Estimates from a network trained on simulations (not first-principles results).

We ran ML-r²SCAN+rVV10 with HSE06 band edges on cubic Ir(111)/tetragonal AgAlS2(110) (remark: this method failed a lab check) and found that its n-SBH is 1.30 eV.
We ran ML-r²SCAN+rVV10 with HSE06 band edges on TiSi2(010) (Cmcm)/cubic PbSe(100) (remark: this method failed a lab check) and found that its n-SBH is -0.31 eV.
We ran ML-r²SCAN+rVV10 with HSE06 band edges on rhombohedral Ni3Se2(10-11)/hexagonal BN(0001) (remark: this method failed a lab check) and found that its n-SBH is 3.26 eV.
We ran ML-r²SCAN+rVV10 with HSE06 band edges on tetragonal Mo5Si3(100)/cubic ZnS(110) (remark: this method failed a lab check) and found that its n-SBH is 1.38 eV.
When Im-3m Li(110) on Fm-3m ScN(100) is calculated with ML-r²SCAN+rVV10 with HSE06 band edges (remark: this method failed a lab check), the n-SBH is -0.13 eV.
We ran ML-r²SCAN+rVV10 with HSE06 band edges on tetragonal PdHg(110)/B1 MgO(100) (remark: this method failed a lab check) and found that its n-SBH is 3.88 eV.
When I41md TaAs(001) on R-3m KYS2(10-14), fit 2 is calculated with ML-r²SCAN+rVV10 with HSE06 band edges (remark: this method failed a lab check), the n-SBH is 0.48 eV.
When Fm-3m Co2MnGa(100) on P-3m1 La2O2Se(01-11) is calculated with ML-r²SCAN+rVV10 with HSE06 band edges (remark: this method failed a lab check), the n-SBH is 1.06 eV.
When cubic NdSe(100)/rhombohedral CaCO3(0001) is calculated with ML-r²SCAN+rVV10 with HSE06 band edges (remark: this method failed a lab check; 4f levels left out), the n-SBH is 1.71 eV.
When monoclinic TaAs2(20-1)/HfO2(010) (Pbca) is calculated with ML-r²SCAN+rVV10 with HSE06 band edges (remark: this method failed a lab check), the n-SBH is 1.74 eV.
When P-6m2 ZrTe(10-10) on I-42d ZnSnP2(100) is calculated with ML-r²SCAN+rVV10 with HSE06 band edges (remark: this method failed a lab check), the n-SBH is 0.93 eV.
We ran ML-r²SCAN+rVV10 with HSE06 band edges on orthorhombic Cu2SnTe3(010)/cubic GaN(100) (remark: this method failed a lab check) and found that its n-SBH is 0.67 eV.